Machine-learning estimates, not calculations

estimated r2SCAN+rVV10 run on Fm-3m HoTe(100) on Pm-3m Ti3AlC(111) finished: work of separation = 2 J/m²
estimated r2SCAN+rVV10 run on Fm-3m YH2(110) on Fm-3m Au(100) finished: work of separation = 2.2 J/m²
estimated r2SCAN+rVV10 run on dicobalt silicide (101) on a manganese aluminum (001) substrate finished: work of separation = 4.4 J/m²
estimated r2SCAN+rVV10 run on indium germanate (010) on a BaMg2P2(0001) substrate finished: work of separation = 1.9 J/m²